Compound  Space group  Theory  Result
TiSeO4  C2/c  ML-r²SCAN+rVV10  cohesive energy 5.20 eV/atom
GeO4Tc  P3m1, #156  ML-hybrid DFT (HSE06)  reflectance below the gap 0.170